Predictions of a model fitted to DFT (not simulated directly):

ML-hybrid DFT (HSE06) run on BaLaAl3O7 [Cmm2], O-site vacancy (V_O) (remark: further charges may be stable) finished: transition level above valence band (+1/0) = 3.75 eV
ML-r2SCAN with HSE06 band edges run on Ti2N on AlGaAs2(110) (remark: this method failed a lab check) finished: electron barrier = 0.78 eV
ML-r2SCAN+rVV10 run on La4SeP2 [Cmcm] finished: bulk modulus = 64 GPa
ML-DFT (r2SCAN) run on ω-hafnium, dilute Pt impurity finished: heat of solution from its element = -1.02 eV
ML-r2SCAN+rVV10 with HSE06 band edges run on NiSi2 (111)–1L MoSe2 interface (remark: this method failed a lab check) finished: electron barrier = 0.70 eV
ML-r2SCAN+rVV10 run on Hf2Ge2TeSr [P4/nmm] finished: formation energy = -0.93 eV/atom
ML-r2SCAN+rVV10 with HSE06 band edges run on AlSb [F-43m], Tc on Al's site (remark: further charges may be stable) finished: transition level above valence band (0/-1) = 1.06 eV
ML-hybrid DFT (HSE06) run on Ir2NbAl [P4/mmm] finished: estimated band gap = 0.00 eV
ML-r2SCAN with hybrid band edges run on a-Zr0.6Hf0.4O1.45N0.36/Si interface (remark: a learned potential made the glass; this method failed a lab check) finished: electron barrier = 0.84 eV
ML-DFT (r2SCAN) run on RbBeAsO4 [Pna2_1] finished: formation energy = -2.09 eV/atom
ML-DFT (r2SCAN) run on Ac3O4At [P4/mmm] finished: hole mass = 1.43 m_e
ML-HSE06+SOC run on In0.625Al0.375As0.0625P0.9375/Ga0.6875Al0.3125As grown on InP(001) (remark: this method failed a lab check) finished: hole barrier from the first layer into the second = -0.49 eV
ML-DFT (r2SCAN) run on Fe0.65Cu0.35 metallic glass (remark: a learned potential made the glass; the modulus is about 15% above a fully relaxed glass's) finished: Young's modulus = 125 GPa
ML-r2SCAN+rVV10 with HSE06 band edges run on cubic LaSe (100)/InSe (0001) (P6_3/mmc) contact (remark: this method failed a lab check) finished: electron barrier = 0.08 eV
ML-r2SCAN+rVV10 run on PbAs2Te4 [P2_1/m] finished: bulk modulus = 27.3 GPa
ML-r2SCAN+rVV10 with HSE06 band edges run on TiTe2–1L InSe interface (remark: this method failed a lab check) finished: electron barrier = 0.92 eV
ML-r2SCAN+rVV10 run on La4N2TeSe2 [C2/m] finished: hole mass = 0.78 m_e
ML-r2SCANh run on Au13Ga14Cl2P27 [R3] finished: formation energy = -0.31 eV/atom
ML-r2SCAN+U on a learned potential's paths run on GdCrTeO6 [P-31c], Gd migration by the vacancy mechanism, charge: 3, path: the easiest finished: migration barrier = 3.61 eV
ML-r2SCAN+rVV10 run on Ca2ZnSbAs [C222_1] finished: hole mass = 0.285 m_e
ML-r2SCAN+rVV10 run on a-Sn0.62Ge0.38O2 (remark: a learned potential made the glass) finished: Young's modulus = 99 GPa
ML-r2SCAN, quasi-harmonic to first order run on Y2Nb2Sn7Ge5 [P4/nmm] finished: mean linear thermal expansion at 300 K by r2SCAN = 12.9 10⁻⁶/K
ML-DFT (r2SCAN) run on WFe2Co3 [Cmmm] finished: plasma frequency = 3.83 eV
ML-r2SCAN with HSE06's shift run on a-SiZrAlOxNy (Si:Zr:Al = 51:30:19, O:N = 36:64) (remark: a learned potential made the glass; this method failed a lab check) finished: estimated Tauc gap = 3.56 eV
ML-r2SCAN with HSE06 band edges run on YSc3O6 [P2_1/m], Bi substitutional on O (Bi_O), at the allowed chemical potentials that minimize its formation energy (remark: further charges may be stable) finished: formation energy with Fermi level in mid gap = 3.54 eV
ML-hybrid DFT (HSE06) run on KTbS2 [R-3m], As substitutional on S (As_S) (remark: further charges may be stable; 4f levels left out) finished: transition level above valence band (0/-1) = 1.38 eV
ML-r2SCAN with HSE06 band edges run on In2GaGe3N7 [P-1], Eu substitutional on Ga (Eu_Ga) (remark: further charges may be stable) finished: transition level above valence band (0/-1) = 2.45 eV
ML-DFT (r2SCAN) run on Mg2ZnMoN4 [I-42m] finished: static dielectric constant = 11.3
ML-r2SCAN+rVV10 run on Cr (110)–PdSi (111) (MnP structure) interface (remark: this method failed a lab check) finished: work of separation = 3.61 J/m²
ML-r2SCAN with hybrid band edges run on amorphous B0.6Si0.4O1.03N0.44 on monolayer MoS2 (remark: a learned potential made the glass; this method failed a lab check) finished: electron barrier = 3.10 eV
ML-DFT (r2SCAN) run on Ca2CuRh3Zn4 [Pc] finished: plasma frequency = 3.42 eV
ML-DFT (r2SCAN) run on Ga5BiMoPt5Au2 [P2/m] finished: plasma frequency = 4.32 eV